Estimated by a model fitted to DFT

Fd-3m Bi2Ru2O7(110) on F-43m CdS(110) was studied in ML-r²SCAN+rVV10 (remark: this method failed a lab check: work of separation), where its work of separation equals 0.99 J m⁻².
Within ML-r²SCAN+rVV10, the TaAs(001)/LaRh2(100) interface is found to have a work of separation of 4.03 J m⁻².
Within ML-r²SCAN+rVV10, the Ni2In3(10-10)/Cu3Al(001) interface is found to have a work of separation of 3.26 J m⁻².
Within ML-r²SCAN+rVV10, the LiBr(100)/NaInS2(10-14) interface is found to have a work of separation of 0.62 J m⁻².
Within ML-r²SCAN+rVV10, LiYF4(101) (scheelite structure) covered by Os(0001) (remark: this method failed a lab check: a work of adhesion's change between two substrates) is found to have a work of separation of 0.64 J m⁻².
Within ML-r²SCAN+rVV10, the Au(100)/Pd3Sn(111) interface is found to have a work of separation of 2.56 J m⁻².
the RbAu(110)/BP(110) interface was studied in ML-r²SCAN+rVV10, where its work of separation equals 0.89 J m⁻².
the OsAl2(110)/AlInN2(100) [wurtzite (11-20)] interface was studied in ML-r²SCAN+rVV10, where its work of separation equals 2.32 J m⁻².
Fm-3m Ag(111) on I-42m Ag2BaGeS4(110) was studied in ML-r²SCAN+rVV10 (remark: this method failed a lab check: work of separation), where its work of separation equals 1.04 J m⁻².
Within ML-r²SCAN+rVV10, the Fe(110)/CrB4(101) interface is found to have a work of separation of 4.32 J m⁻².
Within ML-r²SCAN+rVV10, Be(0001) on MoSi-ended Mo3Si(001) (A15 structure) (remark: this method has passed no lab check, and failed one on pairs that react) is found to have a work of separation of 3.27 J m⁻².
the TaRu(111)/ZrSi(111) interface was studied in ML-r²SCAN+rVV10, where its work of separation equals 3.68 J m⁻².
Within ML-r²SCAN+rVV10, the VB(010)/Ti3AlN(110) interface is found to have a work of separation of 5.43 J m⁻².
the SrSe(100)/cubic GeTe(110) interface was studied in ML-r²SCAN+rVV10, where its work of separation equals 0.38 J m⁻².
the Ta4AlC3(0001)/Nb3Ge(111) interface was studied in ML-r²SCAN+rVV10, where its work of separation equals 3.9 J m⁻².
the Sr3SnO(100)/Ru2Si(001) interface was studied in ML-r²SCAN+rVV10, where its work of separation equals 2.12 J m⁻².
Within ML-r²SCAN+rVV10, the VTc(100)/SiC(110) [F-43m] interface (remark: this method failed a lab check: work of separation) is found to have a work of separation of 4.83 J m⁻².
Fm-3m ScSb(100) on P21/c HfO2(10-1) was studied in ML-r²SCAN+rVV10 (remark: this method failed a lab check: work of separation), where its work of separation equals 1.05 J m⁻².
the CoSn2(100)/AlP(110) interface was studied in ML-r²SCAN+rVV10 (remark: this method failed a lab check: work of separation), where its work of separation equals 0.78 J m⁻².
the Ir3Ge7(100)/PtGeSe(010) interface was studied in ML-r²SCAN+rVV10 (remark: this method failed a lab check: work of separation), where its work of separation equals 1.43 J m⁻².
the Ta2N(10-10)/Hf(10-10) interface was studied in ML-r²SCAN+rVV10, where its work of separation equals 4.27 J m⁻².
Within ML-r²SCAN+rVV10, the Pd(111)/t-ZrO2(101) interface (remark: this method failed a lab check: work of separation) is found to have a work of separation of 1.4 J m⁻².
Cmcm HfTe5(010) on Pm-3m CoAl(110) was studied in ML-r²SCAN+rVV10, where its work of separation equals 1.14 J m⁻².
the Pd2B(010)/CoSi(100) interface was studied in ML-r²SCAN+rVV10, where its work of separation equals 2.82 J m⁻².